According to ML-r2SCAN+rVV10, amorphous aluminum boron hafnium oxynitride (B/(Al+B+Hf) = 0.13, Hf/(Al+B+Hf) = 0.07, N/(N+O) = 0.06) (remark: a learned potential made the glass) has a formation energy relative to the pure elements of -3.0 eV per atom.